Learned estimates of DFT results for known or invented materials.

With ML-r2SCAN+rVV10, we obtain for Sr3Ge2Sb2 (Immm) a reflectance at a wavelength of 450 nm of 41.3 %.